Approximate values: calculated results with some random noise added.

In the approximate r²SCAN description of Si in place of Al or Ga at the interface of AlN on GaN(0001) (0.71×10¹⁴ per cm²), the impurity segregation energy (interface minus bulk GaN) is about 0.3 eV.
The approximate HSE prediction for the segregation energy relative to bulk germanium of N in place of Ge or Si at the interface of Ge on Si0.25Ge0.75(001) (1.59×10¹⁴ per cm²) (remark: another sort of site lies lower; the alloy is an ordered stand-in) is about -0.2 eV.
Approximate r²SCAN | Pb substituting for Ge or Si at the Ge/Si(110) heterointerface (0.8 x 10^14 cm^-2) | segregation energy relative to bulk germanium | about -0.09 eV
Method: approximate r²SCAN; property: impurity segregation energy (interface minus bulk Si0.75Ge0.25); structure: an interfacial Sb_Ge or Sb_Si defect in the Si0.75Ge0.25/Si(001) heterostructure (1.69 x 10^14 cm^-2) (remark: the alloy is an ordered stand-in); value: -0.03 eV.
Approximate r²SCAN puts the impurity segregation energy (interface minus bulk InP) for Bi in place of As or P at the interface of In0.5Ga0.5As on InP(001) (1.43×10¹⁴ per cm²) at -0.09 eV.
We consider Sc substituting for Al, Ga or In at the In0.5Al0.5As/In0.5Ga0.5As(001) interface (1.44 x 10^14 cm^-2), for which the approximate r²SCAN impurity segregation energy (interface minus bulk In0.5Ga0.5As) is 0.0 eV.
Method: approximate r²SCAN; property: impurity segregation energy (interface minus bulk GaAs); structure: substitutional Be on the Al or Ga site at the Al0.25Ga0.75As/GaAs(001) heterointerface (1.56 x 10^14 cm^-2); value: 0.1 eV.
This section concerns C replacing As at the interface between In0.25Ga0.75As and the GaAs(001) substrate (1.56 x 10^14 cm^-2), whose impurity segregation energy (interface minus bulk GaAs) in approximate HSE is -0.1 eV.
